Predictions of a model fitted to DFT for known or invented materials (not simulated directly).

According to ML-r2SCAN+rVV10, the (101) face of monoclinic Bi2SeS2 (space group P21/c, No. 14) has a surface energy of 0.36 J/m².
According to ML-r2SCAN+rVV10, the (021) surface of PuTe2 (space group Cmcm) has a surface energy of 0.52 J/m².
According to ML-r²SCAN, the (001) face of monoclinic PdCu4Sr16Se (space group C2/m, No. 12) has a surface energy of 0.37 J/m².
At the ML-r2SCAN+rVV10 level, the (103) face of tetragonal La2GeTe4 (space group P4/nmm, No. 129) shows a surface energy of 0.50 J/m².
According to ML-r²SCAN, the (1-10) face of triclinic Hf32O15N32 (space group P1, No. 1) has a surface energy of 1.48 J/m².
At the ML-r²SCAN level, the (010) face of orthorhombic MnGd4O3 (space group Cmmm, No. 65) shows a surface energy of 0.96 J/m².
According to ML-r²SCAN, the (010) surface of AgZn2GaS4 (space group Pmn21) has a surface energy of 0.36 J/m².
At the ML-r2SCAN+rVV10 level, the (10-11) face of rhombohedral ordered K0.75Li0.25Br (space group R-3c, No. 167) shows a surface energy of 0.28 J/m².